Estimated by a model fitted to DFT

| formula | space group | case | functional | result |
|---|---|---|---|---|
| hexagonal La2O3 | - | mobile interstitial Bi with charge +3 | ML-estimated r2SCAN | migration energy 1.4 eV |
| wurtzite BeO | P63mc | Ta_Be substitution paired with substitutional Zr on the Be sublattice | ML-HSE06 | binding energy evaluated at the valence band's top -3.21 eV |
| monoclinic HfO2 | - | vacancy-mediated N_O (V_O partner), q = -1 | surrogate r2SCAN | long-range migration barrier 3.03 eV |
| h-BN | - | Ge on B's site next to interstitial Li | ML-estimated HSE06 | equilibrium binding energy at the conduction band's bottom 1.42 eV |
| wurtzite ZnO | - | Re on the Zn site next to a Zn vacancy | ML-HSE06 | stabilization energy of the pair in Re_Zn(+2) + v_Zn(-2) → Re_Zn–v_Zn(0) 2.17 eV |
| SiC | F-43m | sulfur migration by the vacancy mechanism, 3C, on Si's site, paired with a vacancy of Si, charge +2 | ML-estimated r2SCAN | migration barrier 6.17 eV |
| monoclinic Ga2O3 | - | Mo on Ga's site next to a vacancy of Ga | surrogate HSE06 | binding energy when E_F lies at the host's own trapped hole's level -1 eV |
| ZrO2 | P42/nmc | Cu migration by the vacancy mechanism, tetragonal, on Zr's site, paired with a vacancy of Zr, charge -6 | ML-estimated HSE06 | activation energy for migration 2.64 eV |
| theta-Al2O3 | C2/m | interstitial H atom and one P atom in place of a host Al atom side by side | estimated HSE06 | charge-conserving binding energy for P_Al(-2) + H_i(-1) → P_Al–H_i(-3) 0.08 eV |
| rutile SnO2 | - | first-neighbour pair formed by an interstitial Mn atom and interstitial Li | ML-HSE06 | binding energy (positive if they attract) (between neutral defects) 0.26 eV |
| InGaZnO4 | P2/m | one Cd atom in place of a host In atom next to Si at a site normally held by Ga, an ordered alloy | estimated HSE06 | association energy for Cd_In(0) + Si_Ga(+1) → Cd_In–Si_Ga(+1) 0.18 eV |
| CuAu-I ordered InGaAs2 | P-4m2 | barium at an indium site paired with potassium at a gallium site, an ordered alloy | ML-predicted HSE06 | charge-neutral pair binding energy 0.27 eV |
| ZnSe | - | Hf_i with charge 0, zinc-blende | ML-predicted HSE06 | energy barrier for diffusion (excluding formation) 1.29 eV |
| ceria (CeO2) | Fm-3m | substitutional Fe on the Ce sublattice paired with a F atom at an interstitial site | ML-HSE06 | binding energy for all-neutral constituents 0.87 eV |
| fluorite CaF2 | - | Cr_i interstitial beside interstitial chromium | ML-estimated HSE06 | binding energy of the pair in charge state +4 -0.97 eV |
| orthorhombic Si2N2O | - | complex of the Cu_Si substitutional defect and the Na_i defect at nearest-neighbour separation | ML-HSE06 | equilibrium binding energy at the conduction band's bottom 0.53 eV |